Q: What does ML-r2SCAN meta-GGA give for the V–C exchange defect in monoclinic V4Mo2C5 in C2/m, No. 12 (charge: 0)?
A: The formation energy of a close antisite pair is 5.86 eV.